Surrogate-model predictions

Task: estimate the estimated HSE result for the complex formed by an As-on-O substitution and a Ga-on-Al substitution (AsO–GaAl) in alpha-Al₂O₃ (space group R3̄c, rhombohedral).
Answer: binding energy Eb (> 0 is attractive) for As_{O}³⁺ + Ga_{Al}⁰ ⇌ (As_{O}-Ga_{Al})³⁺ 0.57 eV

Task: estimate the ML-estimated HSE result for the complex formed by a Li-on-Ga substitution and a Ga interstitial (Li_{Ga}–Gaᵢ) in beta-Ga₂O₃ (space group C2/m, monoclinic).
Answer: binding energy Eb (> 0 is attractive) for EF at the CBM 2.92 eV

Q: What does estimated HSE give for P on Sn's site next to interstitial Cu in rutile SnO2 (space group P42/mnm) (remark: shallow levels aren't counted)?
A: The (2+/0) level relative to the valence band maximum is 2.78 eV.

Task: estimate the ML-predicted HSE result for the complex formed by an interstitial Ni atom and an interstitial Ni atom (Niᵢ–Niᵢ) in 4H-SiC (remark: shallow levels aren't counted).
Answer: (+/0) level relative to the valence band maximum 1.05 eV

Q: What does surrogate HSE give for As on Ti's site next to interstitial Cl in anatase TiO2 (space group I41/amd)?
A: The binding energy Eb (> 0 is attractive) for neutral defects is 0.61 eV.

Q: What does ML-HSE give for the Cd–vacancy pair moving on the Al sublattice in AlN (space group P6₃mc, hexagonal) (wurtzite, q = -4)?
A: The migration barrier is 2.39 eV.

Task: estimate the estimated HSE result for the complex formed by a La-on-B substitution and a Mo-on-B substitution (LaB–MoB) in h-BN (space group P6₃/mmc, hexagonal).
Answer: binding energy Eb (> 0 is attractive) for La_{B}⁺ + Mo_{B}²⁺ ⇌ (La_{B}-Mo_{B})³⁺ 0.35 eV

Task: estimate the surrogate HSE result for Y on Ga's site next to a vacancy of Ga in wurtzite GaN (space group P63mc) (remark: shallow levels aren't counted).
Answer: (2−/3−) level relative to the valence band maximum 2.21 eV

Q: What does ML-estimated HSE give for the complex formed by an In-on-Ga substitution and an interstitial N atom (In_{Ga}–Nᵢ) in zinc-blende GaP (space group F4̄3m, cubic)?
A: The binding energy Eb (> 0 is attractive) for In_{Ga}⁰ + Nᵢ⁺ ⇌ (In_{Ga}-Nᵢ)⁺ is 0.1 eV.

Task: estimate the ML-predicted HSE result for the complex formed by a Nb-on-Si substitution and an Y-on-Hf substitution (NbSi–YHf) in zircon-type HfSiO₄ (remark: shallow levels aren't counted).
Answer: (0/−) level relative to the valence band maximum 4.94 eV

Q: What does ML-estimated HSE give for the complex formed by a Fe-on-La substitution and a Hf-on-La substitution (FeLa–HfLa) in rhombohedral perovskite LaAlO₃ (remark: shallow levels aren't counted)?
A: The (2+/+) level's depth below the conduction band minimum is 4.79 eV.

Task: estimate the estimated HSE result for the complex formed by a P-on-O substitution and a Sn-on-In substitution (PO–SnIn) in InGaZnO₄ (space group P2/m, monoclinic) (ordered alloy structure) (remark: shallow levels aren't counted).
Answer: (6+/4+) level relative to the valence band maximum 0.92 eV